- 1L GaS on a Fe(100) electrode: ML-r²SCAN+rVV10 with HSE06 band edges (remark: this method failed a lab check) Schottky barrier to the conduction band 0.8 eV
- a-Sr$_{30.1}$Si$_{11.5}$Mg$_{2.7}$O$_{55.8}$: ML-r2SCAN (remark: a learned potential made the glass) estimated band gap including tail states 3.6 eV